{"formula": "Y0.5Bi0.5InO3/SrGeO3 on LSAT(001)", "xc": "an ML model of a dielectric-dependent hybrid+SOC", "remark": "this method failed a lab check", "conduction band lineup (second layer measured from the first layer) [eV]": -2.62}
{"formula": "Ca₀.₅Pb₀.₅Zr₀.₅Hf₀.₅O₃/BaTiO₃ interface (substrate: BaTiO₃(001))", "xc": "an ML model of a dielectric-dependent hybrid+SOC", "remark": "this method failed a lab check", "conduction band lineup (second layer measured from the first layer) [eV]": -2.08}